Machine-learning estimates, not calculations

## V(110)–Ga-terminated Ti2GaC(0001) interface
ML-estimated r²SCAN+rVV10 results
remark: this method has passed no lab check, and failed one on pairs that react
work of interfacial separation per unit area: 4.05 J m-2

## P-3m1 MgBr2(0001) on R-3m RbHoS2(11-20)
ML-estimated r²SCAN+rVV10 results
interface separation energy: 0.22 J m-2